Crystal, Method, Remark, Hole barrier from the first layer into the second [eV]
β-Al1.25Ga0.75O3/β-Al1.5Ga0.5O3 on β-Al1.25In0.5Ga0.25O3(001), an ML model of a dielectric-dependent hybrid+SOC, this method failed a lab check, 0.09